Learned estimates of DFT results for known or invented materials (not simulated directly).

ML-r2SCAN+rVV10 gives rhombohedral MgC2S2O6F6 [R-3] (remark: without LO-TO splitting) a highest Γ-point phonon frequency of 1274 cm⁻¹.